At the ML-r2SCAN+rVV10 level, a two-layer Ta2FeS6 slab (remark: this method failed a lab check) shows a work of separation W_sep of 0.33 J/m².
At the ML-r²SCAN level, the (112) KBaLuMoO6 surface (No. 129) shows an ionization potential of 5.6 eV.
According to ML-r²SCAN, 4H-SiC(000-1) covered by NiSi has an interfacial energy γ of 1.9 J/m².
According to ML-r²SCAN, the (112) MnZn8 surface (No. 139) has a workfunction of 4.2 eV.
According to an ML model of a dielectric-dependent hybrid + SOC, a Pb0.5Sr0.5TiO3/Ca0.5Sr0.5HfO3 heterostructure, coherently strained to (001)-oriented KTaO3 (remark: this method failed a lab check) has a conduction band offset E_c(Sr0.5Ca0.5HfO3) − E_c(Sr0.5Pb0.5TiO3) of 2.4 eV.
At the ML-r2SCAN+rVV10 level, non-crystalline Hf-La-O-N (cation ratio Hf:La = 83:17, N/(N+O) = 0.4) (remark: a learned potential made the glass) shows a density of 9.2 g cm⁻³.
At the ML-r2SCAN+rVV10 level, amorphous Sr55Ga36Co9 oxide (remark: a learned potential made the glass) shows an elastic modulus (E) of 64 GPa.
At the ML-r²SCAN level, NiNb2O6 (No. 2) shows a high-frequency dielectric constant of 5.3.